Surrogate-model predictions for materials that may not exist.

Lu0.6Si0.4O1.7/InGaP2 interface | ML-r2SCAN with hybrid band edges (remark: a learned potential made the glass; this method failed a lab check) | electron barrier: 2.50 eV